According to ML-r2SCAN+rVV10 with HSE06 band edges, an AuZn(110) (Pm3̄m)/palladium sulfide (110) (P4₂/m) stack (remark: this method failed a lab check) has an electron barrier of -0.2 eV.

At the ML-r2SCAN+rVV10 with HSE06 band edges level, Immm V3B4(112) on R-3m NaLuS2(0001) (remark: this method failed a lab check) shows an electron barrier of 2.6 eV.